Machine-learning estimates, not calculations

m-ZrO2, B on Zr's site next to interstitial H; estimated HSE06 (remark: shallow levels aren't counted); E(0/-2) − E_VBM: 4.12 eV
3C-SiC, P on C's site next to S on C's site; ML-estimated HSE06; binding energy (positive if they attract) (P_C(+1) + S_C(+2) → P_C–S_C(+3)): -0.96 eV
monoclinic HfO2 [P21/c], nearest-neighbour configuration of a single Y atom replacing Hf and the V_Hf defect; surrogate HSE06 (remark: shallow levels aren't counted); ε(0/-1) − E_V: 1.11 eV
hexagonal GaN, Mn replacing a Ga atom beside As substituting for Ga; surrogate HSE06 (remark: shallow levels aren't counted); position of the +1/0 level above the VBM: 2.92 eV
Al2O3 [C2/m], Fe migration by the interstitial mechanism, θ-phase, charge 0; surrogate HSE06; migration barrier: 0.19 eV
wurtzite AlN, O_N substitutional defect adjacent to one O atom in place of a host N atom; ML-HSE06; complex binding energy, O_N(-1) + O_N(+1) → O_N–O_N(0): 1.17 eV